# Properties predicted by machine learning

InAg₃Sr₂ (Cm)
functional: ML-r2SCAN meta-GGA
predicted energy band gap: 0.0 eV

Ti4CrPd3 (P4/mmm), (113) surface
functional: ML-r2SCAN meta-GGA
surface energy: 1.9 J/m²

Al₂BiInS₆ (C2/c)
functional: ML-r2SCAN meta-GGA
E_f: -0.9 eV atom⁻¹

HfS₂O₆ (R3)
functional: ML-HSE06 hybrid DFT
predicted energy band gap: 5.5 eV